Compound & Method & Remark & Electron barrier from the first layer into the second [eV] \\
\hline
ZnS0.5625Te0.4375/In0.5625Ga0.4375As0.125P0.5625Sb0.3125 on InAs(001) & ML-HSE06 with spin–orbit coupling & this method failed a lab check & -0.50 \\
ZnCdSe (Zn content 81.25%)–In$_{0.75}$Al$_{0.25}$As$_{0.5625}$Sb$_{0.4375}$ heterointerface (substrate: GaAs(001)) & ML-HSE06 with spin–orbit coupling & this method failed a lab check & -0.12 \\
AlGaAs (Al content 81.25%)–InGaAs (In content 62.5%) heterointerface (substrate: AlP(001)) & ML-HSE06 with spin–orbit coupling & this method failed a lab check & -0.37 \\
InAsP (P content 93.75%)–HgCdS (Hg content 18.75%) heterointerface (substrate: MgSe(110)) & ML-HSE06 with spin–orbit coupling & this method failed a lab check & -0.35 \\
In$_{0.25}$Ga$_{0.75}$As$_{0.1875}$Sb$_{0.8125}$–InAsP (P content 37.5%) heterointerface (substrate: In$_{0.125}$Ga$_{0.875}$Sb(001)) & ML-HSE06 with spin–orbit coupling & this method failed a lab check & -0.38 \\
MgS$_{0.875}$Se$_{0.0625}$Te$_{0.0625}$–In$_{0.0625}$Al$_{0.9375}$As$_{0.6875}$P$_{0.3125}$ heterointerface (substrate: InAs(001)) & ML-HSE06 with spin–orbit coupling & this method failed a lab check & -0.54 \\
InGaAs (In content 75%)–MgSTe (Te content 25%) heterointerface (substrate: InP(110)) & ML-HSE06 with spin–orbit coupling & this method failed a lab check & 1.17 \\
MgS/Si0.40625Ge0.59375 on Ge(001) & ML-HSE06 with spin–orbit coupling & this method failed a lab check & -0.53 \\